Machine-learning estimates, not calculations

{"compound": "β-gallia", "space_group": "C2/m", "system": "Ta dopant on a Ga site adjacent to the H interstitial", "method": "ML-estimated HSE", "remark": "shallow levels aren't counted", "double donor level (+2/+1) below E_c [eV]": 0.84}
{"compound": "InGaZnO4", "space_group": "P2/m", "system": "Mg on In's site next to Y on Ga's site, an ordered alloy", "method": "surrogate HSE", "remark": "shallow levels aren't counted", "acceptor level (0/−1) above E_v [eV]": 0.57}
{"compound": "rock-salt magnesia", "system": "Ba dopant on a Mg site adjacent to the Co interstitial", "method": "estimated HSE", "remark": "shallow levels aren't counted", "donor level (+1/0) above E_v [eV]": 5.32}
{"compound": "Y2O3", "space_group": "Ia-3", "system": "Ar migration by the interstitial mechanism, bixbyite, charge -2", "method": "estimated r²SCAN", "migration barrier [eV]": 1.48}
{"compound": "wurtzite gallium(III) nitride", "system": "Ag dopant on a Ga site adjacent to a Si dopant on a Ga site", "method": "ML-predicted HSE", "pairing energy ((Ag_Ga–Si_Ga)• formed from Ag_Ga× + Si_Ga•, energy cost of separating the pair) [eV]": 0.34}
{"compound": "α-quartz silicon dioxide", "space_group": "P3_221", "system": "P dopant on a Si site adjacent to a Sr dopant on a Si site", "method": "ML-predicted HSE", "pairing energy (p-type limit, E_F = E_v, energy cost of separating the pair) [eV]": -0.1}
{"compound": "zinc-blende Si0.5Ge0.5", "space_group": "F-43m", "system": "In dopant on a Ge site adjacent to the N interstitial, atomically ordered alloy", "method": "estimated HSE", "pairing energy ((In_Ge–N_i)′′ formed from In_Ge′ + N_i′, energy cost of separating the pair) [eV]": -0.29}
{"compound": "monoclinic zirconium oxide", "system": "N interstitial adjacent to the Na interstitial", "method": "ML-predicted HSE", "pairing energy ((N_i–Na_i)••• formed from N_i•• + Na_i•, energy cost of separating the pair) [eV]": -0.1}
{"compound": "ZnSe", "space_group": "F-43m", "system": "Be migration by the vacancy mechanism, zinc-blende, on Zn's site, paired with a vacancy of Zn, charge -2", "method": "ML-predicted r²SCAN", "migration barrier [eV]": 1.52}
{"compound": "rutile germanium oxide", "system": "Si dopant on a Ge site adjacent to a Ti dopant on a Ge site", "method": "ML-predicted HSE", "pairing energy ((Si_Ge–Ti_Ge)× formed from Si_Ge× + Ti_Ge×, energy cost of separating the pair) [eV]": 0.03}
{"compound": "cubic diamond (carbon)", "system": "In substitutional adjacent to the H interstitial", "method": "ML-HSE", "pairing energy (p-type limit, E_F = E_v, energy cost of separating the pair) [eV]": 1.59}
{"compound": "sinoite (disilicon dinitride oxide)", "system": "Ti dopant on a Si site adjacent to an O vacancy defect", "method": "ML-HSE", "pairing energy (E_F = E_v + E_g/2, energy cost of separating the pair) [eV]": 0.85}